ML-hybrid DFT (HSE06) gives a substitutional Fe impurity at the Dy site in monoclinic Dy2O3 (C2/m) (remark: further charges may be stable; 4f levels left out) an acceptor ionization energy (0/-) of 2.6 eV.
ML-r2SCAN+rVV10 with HSE06 band edges gives a substitutional Zr impurity at the Ho site in orthorhombic CsHoCdTe3 (Cmcm) (remark: further charges may be stable; 4f levels left out) an acceptor ionization energy (0/-) of 2.0 eV.
ML-DD-RSH-CAM predicts that a substitutional Ho impurity at the Cu site in monoclinic Cu2Al2SeS3 (C2) (remark: further charges may be stable; 4f levels left out) has an acceptor ionization energy (0/-) of 3.1 eV.
ML-r2SCAN with HSE06 band edges gives a native O interstitial in trigonal PtRhSbO6 (P-31c) (remark: further charges may be stable) an acceptor ionization energy (0/-) of 1.9 eV.
ML-r2SCAN with HSE06 band edges gives Li vacancy in Li3SbO4 (I-43m) (remark: further charges may be stable) an acceptor ionization energy (0/-) of 1.4 eV.
ML-r2SCAN+rVV10 with HSE06 band edges gives a substitutional Al impurity at the Si site in orthorhombic CsSmSiS4 (P212121) (remark: further charges may be stable; 4f levels left out) an acceptor ionization energy (0/-) of 1.0 eV.
ML-hybrid DFT (HSE06) gives a substitutional B impurity at the Si site in hexagonal Er3CuSiS7 (P63) (remark: further charges may be stable; 4f levels left out) an acceptor ionization energy (0/-) of 0.3 eV.
ML-r2SCAN with HSE06 band edges gives a La-on-As antisite defect in tetragonal La4As3PO16 (I41/a) (remark: further charges may be stable) an acceptor ionization energy (0/-) of 2.2 eV.
ML-r2SCAN+rVV10 with HSE06 band edges predicts that Cr on Nb's site in Li3Zn4NbS8 (P-4) (remark: further charges may be stable) has an acceptor ionization energy (0/-) of 1.6 eV.
ML-hybrid DFT (HSE06) gives a Ba monovacancy in hexagonal BaAgP (P63/mmc) (remark: further charges may be stable) an acceptor ionization energy (0/-) of 0.0 eV.
ML-r2SCAN with HSE06 band edges predicts that a substitutional P impurity at the O site in monoclinic PdSeO4 (C2/c) (remark: further charges may be stable) has an acceptor ionization energy (0/-) of 2.1 eV.
ML-r2SCAN+rVV10 with HSE06 band edges gives a substitutional Co impurity at the Al site in cubic Al4Sb3As (P-43m) (remark: further charges may be stable) an acceptor ionization energy (0/-) of 0.3 eV.
ML-DD-RSH-CAM predicts that a substitutional Fe impurity at the Sb site in tetragonal Sr8Bi3SbTe2 (I-4) (remark: further charges may be stable) has an acceptor ionization energy (0/-) of 0.8 eV.
ML-hybrid DFT (HSE06) gives a substitutional Sb impurity at the S site in triclinic Nb2S9 (P-1) (remark: further charges may be stable) an acceptor ionization energy (0/-) of 0.8 eV.
ML-r2SCAN with HSE06 band edges gives a Te monovacancy in monoclinic Ba2BiSbTe6 (C2/m) (remark: further charges may be stable) an acceptor ionization energy (0/-) of 0.6 eV.
ML-hybrid DFT (HSE06) gives a substitutional O impurity at the F site in cubic Y4Hg3F18 (I-43m) (remark: further charges may be stable) an acceptor ionization energy (0/-) of 2.6 eV.
ML-hybrid DFT (HSE06) gives a substitutional Li impurity at the Cd site in orthorhombic Cu2CdSiTe2S2 (Fmm2) (remark: further charges may be stable) an acceptor ionization energy (0/-) of 0.0 eV.
ML-hybrid DFT (HSE06) gives a substitutional Li impurity at the Hg site in orthorhombic HgCd3Se4 (Pmn21) (remark: further charges may be stable) an acceptor ionization energy (0/-) of 0.0 eV.
ML-hybrid DFT (HSE06) predicts that a N monovacancy in rhombohedral Ba2AuN (R-3m) (remark: further charges may be stable) has an acceptor ionization energy (0/-) of 1.5 eV.
ML-r2SCAN with HSE06 band edges predicts that a substitutional C impurity at the O site in orthorhombic P4ON6 (Pnnm) (remark: further charges may be stable) has an acceptor ionization energy (0/-) of 2.9 eV.
ML-r2SCAN with HSE06 band edges predicts that H in an interstitial position in orthorhombic SrMgGe (Pnma) (remark: further charges may be stable) has an acceptor ionization energy (0/-) of 0.1 eV.
ML-r2SCAN with HSE06 band edges gives a S monovacancy in monoclinic KSb3S6 (C2/c) (remark: further charges may be stable) an acceptor ionization energy (0/-) of 1.5 eV.
ML-DD-RSH-CAM predicts that a substitutional B impurity at the O site in perovskite LaZrO2N (remark: further charges may be stable) has an acceptor ionization energy (0/-) of 1.9 eV.
ML-r2SCAN with HSE06 band edges gives an Ag monovacancy in orthorhombic BaAgBiS3 (Cmcm) (remark: further charges may be stable) an acceptor ionization energy (0/-) of 0.0 eV.